Estimated by a model fitted to DFT

4H-SiC [P63mc], Cl on C's site next to Sc on Si's site | ML-estimated HSE06 (remark: shallow levels aren't counted) | E_C − ε(+2/+1) 0.84 eV
polar orthorhombic HfO2, substitutional P on the Hf sublattice diffusing with a Hf vacancy in charge state -3 | surrogate r2SCAN | migration energy 3.39 eV